These calculated values have been blurred a little, so none is exact.

Q: What is the approximate r2SCAN with HSE06 band edges φ_Bp for an ErGa2/GaN(10-10) Schottky contact (remark: this method failed its lab check; 4f levels left out)? A: 3.1 eV.
Approximate r2SCAN with HSE06 band edges predicts the φ_Bp for crystalline Ta3Ir in contact with amorphous HfO2, with 4.5 interfacial O atoms per nm² (remark: a learned potential made the glass; doubtful) to be 3.86 eV.
For a NbO/AlGaAs2(001) Schottky contact (remark: this method failed its lab check), the φ_Bp expected from approximate r2SCAN with HSE06 band edges is about 0.5 eV.
Turning to CsCl-type PrCd(110)/cubic Gd2O3(110) (remark: this method failed a lab check: a barrier's change between two metals on one substrate; 4f levels left out), the approximate r2SCAN+rVV10 with HSE06 band edges φ_Bp amounts to about 4.1 eV.
Estimated φ_Bp for a NiSi/Si(110) Schottky contact, with interfacial Zr (remark: this method failed its lab check) (approximate r2SCAN with HSE06 band edges): 0.60 eV.
